Neither calculated nor measured, every value below is a machine-learned model's estimate of what the named method would find. Some random noise has been added.

In this work, the pairwise binding energy for SiGe, ordered as zinc blende (the real alloy is random) with Zn at a site normally held by Ge sitting right next to a single Hf interstitial (remark: all defects neutral) at the ML-predicted HSE06 level is 2.0 eV.
For Rh(001) on SnO2(110) (rutile structure) with 7.0 atoms of N per square nanometre where the two meet (remark: this method failed a lab check: a work of adhesion's change between two substrates), we find the ML-predicted r2SCAN+rVV10 work of adhesion (energy per area to part the interface into relaxed surfaces, leaving the impurity where the energy is lower) to be 1.0 J/m2.
Note that the ML-predicted r2SCAN+rVV10 relaxed work of separation for MoN-ended MoN(11-20) (δ-MoN structure) covered first with 3.6 atoms/nm² of Cl and then with Bi(0001) (remark: this method has passed no lab check, and failed one on pairs that react) is about 0.4 J/m2.
Estimated binding energy (neutral pair relative to its separate neutral parts, positive if bound) for Zn substituting for In adjacent to Ba occupying one In site in InP (F-43m) (ML-predicted HSE06): about 0.24 eV.
The ML-predicted r2SCAN result for the dopant segregation energy (best interface site relative to the semiconductor interior, negative if the interface is preferred) of the YGe/Si(110) heterointerface hosting one Sc atom in an interstitial position (remark: an idealized interface) is about -2.1 eV.
The ML-predicted HSE06 value of the total binding energy (fully separated minus clustered, neutral charge states throughout) for the vacancy-dopant cluster P2Mg2V in Ge (Fd-3m) is about 5.45 eV.
What does ML-predicted HSE06 give for the interstitial-to-cluster binding energy of silicon containing a single Nb interstitial attached to the Bi4V complex (remark: all defects neutral)? 0.71 eV.
Based on ML-predicted HSE06, the pair binding energy (neutral charge states, negative if unbound) for Fe at a site normally held by Mo paired with the Se_S substitutional defect at nearest-neighbour distance in bulk 2H-MoS2 is estimated at 0.3 eV.
For a single C interstitial at the interface of Ge(001) with an overlayer of amorphous Lu2O3 (remark: an idealized interface; a learned potential made the glass), we find the ML-predicted r2SCAN segregation energy per atom (most stable interface position minus a position inside the semiconductor) to be -1.24 eV.
Estimated interface segregation energy (lowest-energy interface site minus semiconductor bulk site) for the Be_Si substitutional defect at the interface of Si(001) with an overlayer of amorphous Y0.8Al0.2O1.5 (remark: an idealized interface; a learned potential made the glass) (ML-predicted r2SCAN): -1.0 eV.
In ML-predicted HSE06, the defect binding energy (pair and separate parts all uncharged, positive means bound) associated with a pair of adjacent defects in quartz-type GeO2 comprising the O monovacancy and In occupying one Ge site is 2.89 eV.
[ML-predicted HSE06] The pair binding energy (neutral charge states, negative if unbound) for a single W interstitial with Ca on the Ge sublattice as its nearest neighbour in SiGe, ordered as zinc blende (the real alloy is random) is 1.9 eV.
In the ML-predicted HSE06 description of a defect pair in silicon with Sr occupying one Si site next to the Li interstitial, the binding energy (energy released when two neutral defects form a neutral pair) is about 1.9 eV.
The short answer is that the ML-predicted r2SCAN work of separation for RuO2(100) (rutile structure) coated with Pd(111), with 1.4e15 B atoms per square centimetre at the boundary (remark: not checked against measurements) is 2.6 J/m².
The ML-predicted HSE06 data give the binding energy of the added interstitial for a single F interstitial added to the dopant-decorated vacancy B2V in germanium (remark: all defects neutral) as 2.79 eV.
Modelling a single S interstitial at the Si(001) face beneath a layer of ScNiSi (remark: an idealized interface) with ML-predicted r2SCAN, one finds that the segregation energy (dopant energy at the best interface site minus that inside the semiconductor) is -3.3 eV.
Note that the ML-predicted r2SCAN+rVV10 relaxed separation work for the Ag(111)/RuO2(110) (rutile structure) boundary decorated with an amount of O equivalent to 2/3 ML (remark: this method has passed no lab check, and failed one on pairs that react) is about 1.63 J/m².
